At the ML-r2SCAN+rVV10 level, amorphous Sn48W29Zn23 oxide (remark: a learned potential made the glass) shows a Young's modulus of 86 GPa.
At the ML-r2SCAN+rVV10 with HSE06 band edges level, a manganese vacancy in MgHg$_{2}$MnTe$_{4}$ (I$\bar{4}$) (at the chemical potential limit most favorable to the defect) (remark: further charges may be stable) shows an E$_{form}$ (E$_{F}$ at midgap) of 0.8 eV.
At the ML-r²SCAN level, Mo$_{73}$Fe$_{27}$ metallic glass (remark: a learned potential made the glass) shows a formation energy per atom (E$_{form}$) of 0.3 eV/atom.
According to ML-r²SCAN, Zn$_{7}$AgSc$_{2}$ (I4/mmm) has a compression modulus of 86 GPa.
According to ML-RPBE, the (01-12) surface of FeCo3Ni3 (R3) has a DFT (RPBE) adsorption energy for O* of 0.0 eV.
According to ML-r²SCAN, the (100) surface of ScTiIr2 (P4/mmm) has a γ$_{surf}$ of 2.3 J/m2.
According to ML-r2SCAN with HSE06 band edges, the Nb$_{3}$Pt/CdSe(0001) metal-semiconductor junction (remark: this method failed a lab check) has an electron barrier height of -0.4 eV.
At the ML-r²SCAN level, the (0001) facet of LaZrNb$_{7}$B$_{4}$Rh$_{6}$ (P$\bar{3}$m1) shows a γ$_{surf}$ of 1.6 J/m2.
At the ML-HSE level, PtPdSb (P4/nmm) shows an estimated band gap of 0.0 eV.
At the ML-r²SCAN level, Ba$_{6}$Ag$_{36}$Pd$_{7}$Pt$_{14}$ (P1) shows a compression modulus of 104 GPa.
At the ML-r²SCAN level, Rb$_{2}$Hf$_{12}$N$_{15}$ (C2/m) shows an estimated band gap of 0.0 eV.
According to ML-r2SCAN on a learned potential's paths, manganese vacancy hopping in manganese (Mn) (P6$_{3}$/mmc) (path: the easiest) has a migration energy of 0.7 eV.
At the ML-HSE level, substitutional nitrogen on the oxygen site in tritin tetroxide (Sn$_{3}$O$_{4}$) (P4$_{2}$/mbc) (remark: further charges may be stable) shows a (1-/0) CTL above the VBM of 0.6 eV.
At the ML-r²SCAN level, Zr11Fe3Co3B6Ru15 (P-4m2) shows an enthalpy of formation of -0.6 eV/atom.
At the ML-r²SCAN level, Mo3Ca on amorphous SiO2 (remark: a learned potential made the glass) shows a work per unit area to separate the interface without relaxation of 2.3 J/m2.
According to an ML model of an optimally tuned hybrid with spin-orbit coupling, PbCu$_{2}$GeSe$_{4}$ (I222) has an estimated band gap of 1.0 eV.
According to ML-r²SCAN, amorphous Zr59Mo20N15Cu6 (remark: a learned potential made the glass) has a material density of 7.2 g/cm^3.
According to ML-HSE, the (100) facet of ordered SrTe$_{0.5}$S$_{0.5}$ (P4/mmm) (from the bulk band edges) has an ionization energy of 4.9 eV.
According to ML-r2SCAN+rVV10, Rb$_{4}$ZnP$_{2}$S$_{8}$ (P$\bar{1}$) has a m$_{h}$ of 4 m0.
According to an ML model of a dielectric-dependent hybrid+SOC, KTaO3/NaTaO3 on SrTi0.75Ge0.25O3(001) (remark: this method failed a lab check) has a band offset CBM(second layer) − CBM(first layer) of 0.5 eV.
At the ML-r²SCAN level, the ScAu/InAlP$_{2}$(001) metal-semiconductor junction shows an interfacial energy of -0.2 J/m2.
According to ML-r²SCAN, the (321) facet of NdHf$_{12}$ (I4/mmm) has a γ$_{surf}$ of 1.9 J/m2.
At the ML-r2SCAN+U level, CoO(SO4) (C2/c) shows an estimated band gap of 0.4 eV.
According to ML-r²SCAN, AlOs in contact with a-HfO$_{2}$, interfacial oxygen 2 nm⁻² (remark: a learned potential made the glass; this method failed a lab check) has an effective work function of 4.0 eV.
At the ML-r2SCAN+rVV10 level, the (001) facet of BaAu$_{4}$As$_{2}$ (C2/m) shows a work function Φ of 3.9 eV.
According to ML-r2SCAN+rVV10 with HSE06 band edges, substitutional lithium on the protactinium site in Na$_{3}$Sr$_{2}$PaSe$_{6}$ (C2/m) (remark: further charges may be stable) has a (1-/0) CTL above the VBM of 0.8 eV.
At the ML-r2SCAN+rVV10 level, a-Ga$_{13}$Sn$_{12}$Te$_{40}$S$_{35}$ (remark: a learned potential made the glass) shows a Young's modulus of 25 GPa.
According to ML-r2SCAN+rVV10, LiAuGa$_{2}$O$_{4}$ (I$\bar{4}$) has a direction-averaged phonon thermal conductivity of the isotopically pure crystal at 300 K from the Boltzmann transport equation with r2SCAN of 2.6 W/m·K.
According to ML-r²SCAN, V35S4 (I4/mmm) has an enthalpy of formation of -0.3 eV/atom.
At the ML model of a learned potential level, amorphous 51Ga$_{2}$O$_{3}$-33Sc$_{2}$O$_{3}$-16La$_{2}$O$_{3}$ (mol%) shows a mass density ρ$_{m}$ of 4.6 g/cm^3.
At the ML-r²SCAN level, LaAu (Pnma) shows an enthalpy of formation of -0.9 eV/atom.
According to ML-r2SCAN+D3, a-As$_{45}$Ge$_{9}$Se$_{46}$ (remark: a learned potential made the glass) has a formation energy per atom (ΔE$_{f}$) of 0.0 eV/atom.